ML estimates for known or invented materials (not first-principles results)

At the ML-HSE06 level, SrMgV₄Fe₂O₁₄ in #146 shows an ion-clamped dielectric constant of 4.30.
At the ML-r²SCAN level, Y₂ThWO₈ in #82 shows an ε_∞ (r2SCAN) of 4.42.
According to ML-r²SCAN, Ce₂CoSe₄ in #7 (remark: without LO-TO splitting) has a highest phonon wavenumber at q = 0 (without LO–TO splitting) of 240 cm-1.
At the ML-r²SCAN level, La₁₂Sc₃Sn in #123 shows an ω_p of 2.67 eV.
According to ML-r²SCAN, amorphous (SrO)₀.₆₁₅(Y₂O₃)₀.₁₈₃(GeO₂)₀.₂₀₁ (remark: a learned potential made the glass) has a static relative permittivity of 13.9.
At the ML-HSE06 + SOC level, the SiGe (Ge fraction 0.03125)–SiGe (Ge fraction 0.875) heterointerface on a (001) Ge₀.₉Sn₀.₁ substrate (remark: this method failed a lab check) shows an electron barrier from Si₀.₉₆₈₇₅Ge₀.₀₃₁₂₅ into Si₀.₁₂₅Ge₀.₈₇₅ of 0.70 eV.
According to ML-r²SCAN, TiN on GaAs(001) has a specific interface energy γ_i of 1.73 J/m^2.
According to ML-r²SCAN, amorphous Nb₀.₅₁Sn₀.₄₉O₀.₉₀₂N₀.₉₀₂ (remark: a learned potential made the glass) has a static relative permittivity of 28.2.
At the ML-r2SCAN+rVV10 level, NiPt₃(101̄4) in #166 shows a surface energy of 2.15 J/m^2.
According to ML-r²SCAN, a neutral Mn vacancy in CaMnPt₂ in #123 (in the manganese-rich limit) has a formation energy of 1.60 eV.
At the ML-r2SCAN+rVV10 level, amorphous Si₅₂C₄₈ (2.267 g/cc) (remark: a learned potential made the glass) shows a formation energy per atom of 0.36 eV atom⁻¹.
According to ML-HSE06 + SOC, the Zn₀.₁₈₇₅Mg₀.₈₁₂₅Se₀.₉₃₇₅Te₀.₀₆₂₅–AlAsSb (Sb fraction 0.3125) heterointerface on a (110) In₀.₅Ga₀.₅As substrate (remark: this method failed a lab check) has an electron barrier from Zn₀.₁₈₇₅Mg₀.₈₁₂₅Se₀.₉₃₇₅Te₀.₀₆₂₅ into AlAs₀.₆₈₇₅Sb₀.₃₁₂₅ of 0.17 eV.
According to ML-r²SCAN, MgC₂(101̄) in #3 has a surface energy of 0.75 J/m^2.
According to ML-r²SCAN, amorphous (SnO₂)₀.₄(TiO₂)₀.₂₇₈(La₂O₃)₀.₁₁₁(HfO₂)₀.₂₁₁ (remark: a learned potential made the glass) has a static relative permittivity of 19.6.
At the ML-r²SCAN level, LiCa₂NpN₄ in #139 shows an ε_∞ (r2SCAN) of 8.4.
At the ML-r2SCAN+rVV10 with HSE06 band edges level, the LaN(100)/hexagonal CdS(101̄0) heterojunction shows a hole barrier from LaN into CdS of 1.20 eV.